Output of a DFT surrogate for known or invented materials:

formula & theory & interface energy [J m-2] \\
\hline
TaB$_{2}$–Si(110) interface, with interfacial Al & ML-r2SCAN & 0.98 \\
IrSi–4H-SiC(0001) interface & ML-r2SCAN & 1.61 \\
Zr$_{3}$Si$_{2}$–GaAs(100) interface & ML-r2SCAN & 0.18 \\
HfMo$_{2}$–Ge(110) interface & ML-r2SCAN & 0.41 \\
ZrRh$_{3}$–GaN(0001) interface & ML-r2SCAN & 1.26 \\
NbC–Si(111) interface, with interfacial Ti & ML-r2SCAN & 0.40 \\
AuIn$_{2}$–3C-SiC(100) interface & ML-r2SCAN & 1.69 \\
Zn–diamond(110) interface & ML-r2SCAN & 3.83 \\
LaGa2 on InAlAs2(110) & ML-r2SCAN & 0.03 \\
Ag$_{3}$Sb–AlN(000-1) interface & ML-r2SCAN & 1.85 \\
RhSn$_{2}$–ZnTe(001) interface & ML-r2SCAN & 0.83 \\
MoSi$_{2}$–Cd$_{2}$SeTe(001) interface & ML-r2SCAN & 1.93 \\
ScNiGa2 on ZnO(000-1) & ML-r2SCAN & -3.28 \\
RhPb$_{2}$–GaAs(100) interface & ML-r2SCAN & 0.61 \\
TiCu$_{2}$Al–ZnO(0001) interface & ML-r2SCAN & -1.66 \\
V$_{3}$Ge–ZnSe(110) interface & ML-r2SCAN & 1.03 \\
Yb–AlP(001) interface & ML-r2SCAN & -1.28 \\
MoNi$_{3}$–GaSb(100) interface & ML-r2SCAN & 0.68 \\
RhAs–Si(111) interface & ML-r2SCAN & -0.03 \\
Pt$_{5}$Ga$_{3}$–β-Ga$_{2}$O$_{3}$(-201) interface & ML-r2SCAN & 1.09 \\
LaOs$_{2}$–β-Ga$_{2}$O$_{3}$(-201) interface & ML-r2SCAN & -3.23 \\
MgY–InAs(110) interface & ML-r2SCAN & -2.12 \\
Hf$_{2}$Pd–Ge(100) interface & ML-r2SCAN & 0.27 \\
Sc$_{3}$Si$_{5}$–diamond(110) interface & ML-r2SCAN & 3.43 \\
Au2Bi on AlGaSb2(001) & ML-r2SCAN & 0.23 \\
NbRh–GaP(110) interface & ML-r2SCAN & 0.38 \\
YIr2 on 4H-SiC(000-1) & ML-r2SCAN & 1.21 \\
Sc$_{5}$Si$_{3}$–InGaP$_{2}$(110) interface & ML-r2SCAN & -0.75 \\
CrSi–BAs(001) interface & ML-r2SCAN & 1.75 \\
Yb–diamond(111) interface & ML-r2SCAN & 2.67 \\
MgEr on Ge(001) & ML-r2SCAN & -1.67 \\
ScPt–AlP(001) interface & ML-r2SCAN & 0.47 \\